Calculated results with some random noise added

| compound | symmetry | system | theory | remark | result |
|---|---|---|---|---|---|
| theta-Al2O3 | - | Mg substituting for Al directly beside an empty Al lattice site | approximate HSE06 | Mg_Al–v_Al(+2) can rearrange into a lower defect; the host may rearrange around Mg_Al–v_Al(+2); the host may rearrange around Mg_Al–v_Al(+1); Mg_Al–v_Al can rearrange into a lower defect | charge transition level (+2/+1) below the conduction band minimum 6.35 eV |
| hexagonal La2O3 | P-3m1 | nearest-neighbor pair of an oxygen vacancy and zirconium substituting for lanthanum | approximate HSE06 | - | +1/-2 thermodynamic level below the CBM 0.36 eV |
| HfZrO4 | Pc | La on the Zr site beside La in place of one Zr atom, an ordered alloy | approximate HSE06 | La_Zr–La_Zr(+1) has rearranged away from the named sites; the host may rearrange around La_Zr–La_Zr(+1); a lower state of La_Zr–La_Zr(+1) may be missing; La_Zr–La_Zr(0) has rearranged away from the named sites; the host may rearrange around La_Zr–La_Zr(0) | charge transition level (+1/0) below the conduction band minimum 4.91 eV |
| polar orthorhombic HfO2 | - | single Hf vacancy with one H atom in an interstitial position as its nearest neighbour | approximate HSE06 | the host may rearrange around v_Hf–H_i(+1); the host may rearrange around v_Hf–H_i(0) | +1/0 thermodynamic level below the CBM 5.07 eV |